Estimates, from a fitted model

For each compound: ML-estimated shear modulus G [GPa]; ML-estimated Debye temperature [kelvin]; ML-estimated total thermal conductivity [W/(m K)]; ML-estimated melting point [K]; ML-estimated bulk modulus [GPa]
La0.5Lu0.5Cl6: 5.4 152 0.81 458 11.3
KNb2I11: 6.0 107 0.53 644 10.8
Te0.6Se0.4O2: 19 236 1.52 845 42.2
Ti2AlC0.1N0.9: 120 734 29.1 2333 171
BaMgCdAs2: 31 262 1.66 1416 46.9
Dy2Zr2O7: 90 517 1.94 2547 169
RbI0.25Br0.75: 6.0 126 1.80 942 13.3
Pt0.97Pd0.03: 64 239 66 1981 288